Estimates, from a fitted model

ML-estimated bulk modulus [gigapascals]:
CuVHO<sub>4</sub> 68
Ca<sub>4</sub>Mg<sub>3</sub>MnGe<sub>4</sub> 54
Dy<sub>3</sub>Co<sub>1.95</sub>Ni<sub>2.05</sub> 90
Ti<sub>5</sub>Ni<sub>0.8</sub>Rh<sub>0.2</sub>Sn<sub>3</sub> 120
K8SiSe6 19
YH<sub>1.37</sub>O<sub>0.63</sub> 100
Bi3SeI [R3m] 35
Na0.13Li1.87IrO3 110